Estimates for ideal, clean interfaces

Within ML-predicted r²SCAN+rVV10, K2PdCl6(111) [Fm-3m] covered by Mo3Ge(111) [Pm-3n] (remark: this method failed a lab check: work of separation) is found to have a W_sep of 2.3 J/m^2.
RuTe2(100) [Pa-3] covered by CuNbO3(110) [C2/m] was studied in ML-predicted r²SCAN+rVV10, where its W_sep equals 0.9 J/m^2.
Cr(110) on IrO2(101) (rutile structure) was studied in ML-predicted r²SCAN+rVV10 (remark: this method has passed no lab check, and failed one on pairs that react), where its W_sep equals 4.9 J/m^2.
Ta2O5(110) [C2/c] covered by Pd20Te7(11-20) [R-3] was studied in ML-predicted r²SCAN+rVV10 (remark: this method failed a lab check: work of separation), where its W_sep equals 0.9 J/m^2.
Within ML-predicted r²SCAN+rVV10, Be(0001) [P6_3/mmc] covered by Ta2Se3(10-1) [P2_1/m] is found to have a W_sep of 0.4 J/m^2.
GaSb(111)A [F-43m] covered by NbGe2(0001) [P6_222] was studied in ML-predicted r²SCAN+rVV10 (remark: this method failed a lab check: work of separation), where its W_sep equals 1.4 J/m^2.
ThTe(110) [Pm-3m] covered by Ta2C(01-11) [P-3m1] was studied in ML-predicted r²SCAN+rVV10, where its W_sep equals 2.2 J/m^2.
Within ML-predicted r²SCAN+rVV10, Sc5Ge3(10-11) [P6_3/mcm] covered by La(0001) [P6_3/mmc] is found to have a W_sep of 2.1 J/m^2.
Within ML-predicted r²SCAN+rVV10, a film of Ag(111) on C49-type TiSi2(010) (remark: this method has passed no lab check, and failed one on pairs that react) is found to have a W_sep of 2.4 J/m^2.
Within ML-predicted r²SCAN+rVV10, a film of Rh(111) on LaGaO3(100) (remark: this method failed a lab check: a work of adhesion's change between two substrates) is found to have a W_sep of 1.6 J/m^2.
Within ML-predicted r²SCAN+rVV10, Ni(100) [Fm-3m] covered by NbGa3(101) [I4/mmm] is found to have a W_sep of 4.1 J/m^2.
Within ML-predicted r²SCAN+rVV10, BaSrTi2O6(100) [I4mm] [perovskite (110)] covered by BaSnO3(110) [Pm-3m] is found to have a W_sep of 3.2 J/m^2.
Within ML-predicted r²SCAN+rVV10, ZrAl3(101) [I4/mmm] covered by TiRu(110) [Pm-3m] is found to have a W_sep of 3.8 J/m^2.
Within ML-predicted r²SCAN+rVV10, PrCd(100) [Pm-3m] covered by RhTe(10-10) [P6_3/mmc] is found to have a W_sep of 2.6 J/m^2.
ScB2(10-11) [P6/mmm] covered by ScRh3(110) [Pm-3m] was studied in ML-predicted r²SCAN+rVV10, where its W_sep equals 4.1 J/m^2.
Within ML-predicted r²SCAN+rVV10, P63/mmc Zr3Al3C5(0001) on Pm-3m ScPd3(100) is found to have a W_sep of 3.8 J/m^2.
Within ML-predicted r²SCAN+rVV10, LaAlO3(10-14) [R-3c] covered by LuRh2(100) [Fd-3m] (remark: this method failed a lab check: work of separation) is found to have a W_sep of 2 J/m^2.
Within ML-predicted r²SCAN+rVV10, ZrN(100) [Fm-3m] covered by Nb3Si(100) [P4_2/n] is found to have a W_sep of 2.7 J/m^2.
Within ML-predicted r²SCAN+rVV10, GeTe(110) [Fm-3m] covered by LiI(111) [Fm-3m] is found to have a W_sep of 0.3 J/m^2.
Sn(110) [I4_1/amd] covered by Co2MnSi(110) [Fm-3m] was studied in ML-predicted r²SCAN+rVV10, where its W_sep equals 2.4 J/m^2.
Within ML-predicted r²SCAN+rVV10, Cu(111) on CaF2(110) (fluorite structure) (remark: this method failed a lab check: a work of adhesion's change between two substrates) is found to have a W_sep of 0.5 J/m^2.
KInTe2(110) [I4/mcm] covered by InP(110) [F-43m] was studied in ML-predicted r²SCAN+rVV10, where its W_sep equals 0.9 J/m^2.
Rb2S3(100) [Cmc2_1] covered by ZnS(110) [F-43m] was studied in ML-predicted r²SCAN+rVV10, where its W_sep equals 0.6 J/m^2.
a film of V(110) on 4H-type SiC(10−10) was studied in ML-predicted r²SCAN+rVV10 (remark: this method failed its lab check), where its W_sep equals 4.5 J/m^2.
Within ML-predicted r²SCAN+rVV10, Cu3Sn(100) [Pmmn] covered by CoSn(0001) [P6/mmm] is found to have a W_sep of 3.4 J/m^2.
Im-3m Mo(100) on Fd-3m LaRh2(100) was studied in ML-predicted r²SCAN+rVV10, where its W_sep equals 4.1 J/m^2.
YSi(010) [Cmcm] covered by CrSb(10-10) [P6_3/mmc] was studied in ML-predicted r²SCAN+rVV10, where its W_sep equals 1.5 J/m^2.
Within ML-predicted r²SCAN+rVV10, P6422 TaSi2(10-10) on Cmcm YSi(111) is found to have a W_sep of 2.8 J/m^2.
Within ML-predicted r²SCAN+rVV10, Zr2Se(100) [Pnnm] covered by ThNi2(0001) [P6/mmm] is found to have a W_sep of 3 J/m^2.
Sr3Ti2O7(001) [I4/mmm] covered by CuInSe2(110) [I-42d] was studied in ML-predicted r²SCAN+rVV10, where its W_sep equals 0.6 J/m^2.
Within ML-predicted r²SCAN+rVV10, Fe3Al2Si4(001) [Cmcm] covered by YGa2(0001) [P6/mmm] is found to have a W_sep of 2.9 J/m^2.
ThNiSn(100) [F-43m] covered by PrCd(110) [Pm-3m] was studied in ML-predicted r²SCAN+rVV10 (remark: this method failed a lab check: work of separation), where its W_sep equals 1.9 J/m^2.